A machine-learned model estimated all of the following values to approximate the stated functional; they are not calculations or measurements. Some random noise has been added.

We report the estimated HSE06 interstitial trapping energy (energy before capture minus energy after, neutral charge states throughout) for the complex formed when one manganese atom in an interstitial position joins a vacancy whose nearest neighbours include three Sb in diamond cubic elemental silicon as about 1.9 eV.
Within estimated HSE06, the binding energy E$_{b}$ for neutral defects (energy cost of separating the pair) for the Nb$_{i}$–Va$_{Si}$ complex in zincblende SiGe (ordered alloy) comes to 2.6 eV.
The entry for vanadium on Ge's site next to interstitial C in zinc-blende SiGe (F-43m, an ordered alloy) records the estimated HSE06 binding energy of the complex for neutral pair from neutral constituents (positive if bound) as 3.0 eV.
Estimated HSE06 predicts the binding energy (positive if they attract) (between neutral defects) for the S–Y complex (S_i–Y_Si) in silicon to be about 2.2 eV.
